Estimated by a model fitted to DFT

formula & space group & case & method & result \\
\hline
wurtzite GaN & - & interstitial Co next to interstitial Li & estimated HSE06 & binding energy when E_F lies at the valence band's top -0.88 eV \\
wurtzite AlN & - & Re on Al's site next to Zr on Al's site & ML-predicted HSE06 & neutral-state association energy 1.22 eV \\
ferroelectric orthorhombic HfO2 & - & Y substituting for Hf as a nearest neighbour of a single Lu atom replacing Hf & ML-estimated HSE06 & charge-conserving binding energy for Lu_Hf(0) + Y_Hf(+1) → Lu_Hf–Y_Hf(+1) 0.75 eV \\
4H-SiC & - & F on C's site next to Sb on Si's site & ML-predicted HSE06 & equilibrium binding energy at the valence band's top -1.32 eV \\
HfZrO4 & Pc & first-neighbour pair formed by the Cr interstitial and a single Cr interstitial, an ordered alloy & estimated HSE06 & binding energy (positive if they attract) (Cr_i(+3) + Cr_i(+4) → Cr_i–Cr_i(+7)) -1.41 eV \\
2H-MoS2 & P63/mmc & substitutional Ni on the Mo site immediately neighbouring Nb at a site normally held by Mo & estimated HSE06 & binding energy (positive if they attract) (Fermi level at mid-gap) -0.26 eV \\
zinc-blende GaSb & F-43m & Te on Sb's site next to W on Ga's site & estimated HSE06 & binding energy (Fermi level at mid-gap) 0.11 eV \\
diamond cubic Si & Fd-3m & Ge_Si-Pd_Si pair & estimated HSE06 & complex binding energy, Ge_Si(0) + Pd_Si(+2) → Ge_Si–Pd_Si(+2) 0.04 eV \\
zinc-blende SiGe & - & nearest-neighbor pair of interstitial N and Au on the Ge site, an ordered alloy & ML-predicted HSE06 & binding energy (positive if they attract) (Au_Ge(0) + N_i(0) → Au_Ge–N_i(0)) 1.07 eV \\
zinc-blende CdTe & - & interstitial F next to interstitial F & ML-estimated HSE06 & binding energy with the Fermi level at mid-gap -0.21 eV \\
hexagonal BN & - & V_B-K_i pair & surrogate HSE06 & energy released by the reaction v_B(-2) + K_i(+1) → v_B–K_i(-1) 5.18 eV \\
diamond & - & one Fe atom in an interstitial position directly beside the N_C substitutional defect & ML-estimated HSE06 & energy released by the reaction N_C(-1) + Fe_i(0) → N_C–Fe_i(-1) 2.68 eV \\
anatase TiO2 & I41/amd & interstitial Co atom next to interstitial H & estimated HSE06 & binding energy at E_F = the conduction band's bottom -0.03 eV \\
monoclinic Ga2O3 & - & complex formed by an interstitial vanadium atom and a Sn substitutional on Ga & ML-estimated HSE06 & pair binding energy for E_F at the CBM (isolated defects minus complex) 0.07 eV \\
cubic Y2O3 & - & nearest-neighbour configuration of the C_i defect and the Cu interstitial & ML-predicted HSE06 & binding energy for E_F pinned at the conduction band's bottom 0.29 eV \\
cuprite (Cu2O) & - & nearest-neighbour configuration of a single As atom replacing O and substitutional Zn on the Cu site & ML-predicted HSE06 & binding energy (positive if they attract) (Fermi level at the valence band's top) 0.25 eV \\
α-quartz SiO2 & P3221 & Br_O-V_O complex & ML-predicted HSE06 & binding energy for Br_O(-1) + v_O(0) → Br_O–v_O(-1) 0.97 eV \\
α-Al2O3 & - & C at an O site next to an extra, interstitial Cu atom & ML-HSE06 & fixed-charge binding energy for C_O(-2) + Cu_i(+1) → C_O–Cu_i(-1) 2.42 eV \\
hexagonal La2O3 & - & interstitial Fe next to interstitial Na & estimated HSE06 & fixed-charge binding energy for Fe_i(-1) + Na_i(0) → Fe_i–Na_i(-1) 0.46 eV \\
zinc-blende GaAs & - & substitutional magnesium on the gallium sublattice next to substitutional titanium on the gallium sublattice & ML-HSE06 & binding energy (positive if they attract) (Mg_Ga(-1) + Ti_Ga(0) → Mg_Ga–Ti_Ga(-1)) 0.04 eV \\
zinc-blende ZnS & F-43m & Al on the Zn sublattice with C on the Zn sublattice as its nearest neighbour & ML-estimated HSE06 & binding energy (positive if they attract) (Fermi level at the conduction band's bottom) 1.1 eV \\
cassiterite (SnO2) & - & substitutional Sr on the Sn site and Nb substituting for Sn on neighbouring sites & ML-HSE06 & binding energy (positive if they attract) (Nb_Sn(+1) + Sr_Sn(-1) → Nb_Sn–Sr_Sn(0)) 1.04 eV \\
sphalerite ZnSe & - & Al-on-Zn substitution in the first coordination shell of interstitial Cu & ML-predicted HSE06 & fixed-charge binding energy (q = 0) 0.73 eV \\
rock-salt MgO & - & C on O's site next to interstitial H & estimated HSE06 & binding energy (positive if they attract) (C_O(+2) + H_i(+1) → C_O–H_i(+3)) 0.43 eV \\